Machine-learning estimates, not calculations

- P63/mmc Hf2S(10-12) on P63/mmc PtSn(10-10): estimated r2SCAN+rVV10 work of separation 2.8 J/m^2
- Pt(111) on top of Mo-terminated cubic perovskite-type SrMoO3(001): estimated r2SCAN+rVV10 (remark: this method has passed no lab check, and failed one on pairs that react) work of separation 2.4 J/m^2